Estimated by a model fitted to DFT

β-gallia, Mo-Li pair (Mo(Ga)–Li(Ga)) by estimated HSE06 -> pairing energy for n-type limit, EF = Ec (positive = bound) 0.11 eV
hafnium dioxide [Pca21], Li-Si pair (Li(i)–Si(Hf)) by surrogate HSE06 -> pairing energy for neutral defects (positive = bound) 1.55 eV
gallium(III) nitride, Ga-Ga pair (Ga(N)–Ga(N)) by surrogate HSE06 -> pairing energy for p-type limit, EF = Ev (positive = bound) -2.66 eV
indium gallium zinc oxide [P2/m], P-N pair (P(Ga)–N(O)), ordered mixed crystal by ML-estimated HSE06 -> pairing energy for N(O) (q = -1) + P(Ga) (q = +2) → (N(O)-P(Ga)) (q = +1) (positive = bound) 1.5 eV
elemental silicon, Cd-Ag pair (Cd(Si)–Ag(Si)) by ML-predicted HSE06 -> pairing energy for Ag(Si) (q = 0) + Cd(Si) (q = -1) → (Ag(Si)-Cd(Si)) (q = -1) (positive = bound) 1.59 eV
ordered Hf0.5Zr0.5O2 [Pc], W-Li pair (W(Hf)–Li(Zr)), ordered mixed crystal by ML-estimated HSE06 -> pairing energy for neutral defects (positive = bound) 4.68 eV
beta-trisilicon tetranitride, H-Zr pair (H(i)–Zr(Si)) by ML-HSE06 -> pairing energy for Zr(Si) (q = 0) + H(i) (q = +1) → (Zr(Si)-H(i)) (q = +1) (positive = bound) 0.31 eV
zinc(II) oxide, Co-Mg pair (Co(i)–Mg(Zn)) by estimated HSE06 -> pairing energy for p-type limit, EF = Ev (positive = bound) -0.06 eV